## Cu3Ta (Pmmn), neutral Cu vacancy, Cu-rich
ML-r2SCAN meta-GGA results
variation of the total magnetic moment: 0.00 μ_B

## BiCaCuTe₃ (P2₁/m, #11), V_{Ca}⁰, in the calcium-rich limit
ML-r2SCAN+rVV10 results
variation of the total magnetic moment: 0.01 μ_B

## LaNiGe3 (Cmmm), neutral Ni vacancy, Ni-rich
ML-r2SCAN meta-GGA results
variation of the total magnetic moment: 0.00 μ_B

## PbAgF6 (P1), neutral Ag vacancy, Ag-rich
ML-r2SCAN meta-GGA results
variation of the total magnetic moment: 0.98 μ_B

## Ni₇PdSi₈ (P1̄, #2), V_{Ni}⁰, in the nickel-rich limit
ML-r2SCAN meta-GGA results
variation of the total magnetic moment: 0.00 μ_B

## TaCoP (Pnma), neutral Co vacancy, Co-rich
ML-r2SCAN meta-GGA results
variation of the total magnetic moment: -2.95 μ_B

## NP₂ (P3̄1m, #162), V_{P}⁰, in the phosphorus-rich limit
ML-r2SCAN meta-GGA results
variation of the total magnetic moment: 0.94 μ_B

## BPd₃ (Pm3̄m, #221), V_{Pd}⁰, in the palladium-rich limit
ML-r2SCAN meta-GGA results
variation of the total magnetic moment: 0.00 μ_B

## GePd₂S₃ (Imm2, #44), V_{Pd}⁰, in the palladium-rich limit
ML-r2SCAN meta-GGA results
variation of the total magnetic moment: -0.01 μ_B

## In₃Rh₂ (P4₁32, #213), V_{Rh}⁰, in the rhodium-rich limit
ML-r2SCAN meta-GGA results
variation of the total magnetic moment: -0.01 μ_B

## Si₅W (P6₃22, #182), V_{Si}⁰, in the silicon-rich limit
ML-r2SCAN meta-GGA results
variation of the total magnetic moment: -0.01 μ_B

## O₁₁RbSb₃U (R3̄c, #167), V_{Rb}⁰, in the rubidium-rich limit
ML-r2SCAN meta-GGA results
variation of the total magnetic moment: 0.98 μ_B

## GaIn₂Sr₄ (R3̄m, #166), V_{Ga}⁰, in the gallium-rich limit
ML-r2SCAN meta-GGA results
variation of the total magnetic moment: 0.00 μ_B

## CrGdO₆V (Cc, #9), Vac_{O}⁰, in the oxygen-rich limit
ML-r2SCAN+U results
variation of the total magnetic moment: 2.30 μ_B

## ordered ZnTe₀.₅Se₀.₅ (P3m1, #156), V_{Te}⁰, in the tellurium-rich limit
ML-r2SCAN+rVV10 results
variation of the total magnetic moment: 0.00 μ_B

## Mg2Hf7O16 (R-3), neutral O vacancy, O-rich
ML-r2SCAN meta-GGA results
variation of the total magnetic moment: 0.00 μ_B

## Ho4Se3S3 (Pmc21), neutral S vacancy, S-rich
ML-r2SCAN+rVV10 results
remark: 4f moments left out
variation of the total magnetic moment: 0.01 μ_B

## Au₄C₆Zr₃ (R3̄m, #166), V_{Au}⁰, in the gold-rich limit
ML-r2SCAN meta-GGA results
variation of the total magnetic moment: 0.00 μ_B

## CaLa₅P₂ (Immm, #71), V_{La}⁰, in the lanthanum-rich limit
ML-r2SCAN meta-GGA results
variation of the total magnetic moment: -0.05 μ_B

## Sc2NiPtC (P4/mmm), neutral C vacancy, C-rich
ML-r2SCAN meta-GGA results
variation of the total magnetic moment: 0.00 μ_B

## Al₂B₂Ru₃ (Cmmm, #65), V_{Al}⁰, in the aluminum-rich limit
ML-r2SCAN meta-GGA results
variation of the total magnetic moment: 0.00 μ_B

## La₂Ti₂O₇ (lanthanum dititanate) (Fd3̄m, #227), V_{O}⁰, in the oxygen-rich limit
ML-r2SCAN meta-GGA results
variation of the total magnetic moment: -0.01 μ_B

## Ac₃Ge₄Ni₂Pt₂ (Immm, #71), V_{Ni}⁰, in the nickel-rich limit
ML-r2SCAN meta-GGA results
variation of the total magnetic moment: 0.00 μ_B

## HO₆OsTi₃ (R3̄c, #167), V_{O}⁰, in the oxygen-rich limit
ML-r2SCAN meta-GGA results
variation of the total magnetic moment: 0.01 μ_B